Estimates from a network trained on simulations for known or invented materials

With ML-r2SCAN, we obtain for TiNbWIr (I4/mmm) an absorption of a small sphere in water (700 to 1350 nm) of 2.66 μm²/μm³.
With ML-r2SCAN, we obtain for Co3 Fe9 Nb2 Ni12 Ta6 (#47) an absorption of a small sphere in water (700 to 1350 nm) of 3.65 μm²/μm³.
With ML-r2SCAN, we obtain for Ba3Tl2In3Cu2Pt3 (P-6m2) an absorption of a small sphere in water (700 to 1350 nm) of 5.89 μm²/μm³.
With ML-r2SCAN, we obtain for Ag6AuBi (P-6m2) an absorption of a small sphere in water (700 to 1350 nm) of 2.72 μm²/μm³.
Calculations on Ir1 Nb1 P1 (#62) with ML-r2SCAN yield an absorption of a small sphere in water (700 to 1350 nm) of 3.58 μm²/μm³.
With ML-r2SCAN, we obtain for Ca2AuGe2Ta (Fmmm) an absorption of a small sphere in water (700 to 1350 nm) of 5.53 μm²/μm³.
With ML-r2SCAN, we obtain for In4 La4 S4 Zn1 (#139) an absorption of a small sphere in water (700 to 1350 nm) of 7.53 μm²/μm³.
With ML-r2SCAN+rVV10, we obtain for ordered Si1.5Ge1.5PdAu8 (#162) an absorption of a small sphere in water (700 to 1350 nm) of 3.49 μm²/μm³.
Calculations on Ca1 Co1 Si2 (#63) with ML-r2SCAN yield an absorption of a small sphere in water (700 to 1350 nm) of 8.41 μm²/μm³.
With ML-r2SCAN, we obtain for B1 N1 Sr2 (#194) an absorption of a small sphere in water (700 to 1350 nm) of 17.3 μm²/μm³.
Calculations on B11 Rh4 Sb1 Zr4 (#166) with ML-r2SCAN yield an absorption of a small sphere in water (700 to 1350 nm) of 4.49 μm²/μm³.
Calculations on Mg6 Pt5 Rh1 (#10) with ML-r2SCAN yield an absorption of a small sphere in water (700 to 1350 nm) of 4.40 μm²/μm³.
Calculations on Al4 Au3 Fe4 Rh8 (#107) with ML-r2SCAN yield an absorption of a small sphere in water (700 to 1350 nm) of 4.38 μm²/μm³.
With ML-r2SCAN, we obtain for As2 Ba1 Pt3 (#12) an absorption of a small sphere in water (700 to 1350 nm) of 6.41 μm²/μm³.
With ML-r2SCAN, we obtain for Sr11Ca3 (Immm) an absorption of a small sphere in water (700 to 1350 nm) of 6.95 μm²/μm³.
With ML-r2SCAN, we obtain for Gd2AgSi3 (Fmmm) an absorption of a small sphere in water (700 to 1350 nm) of 5.00 μm²/μm³.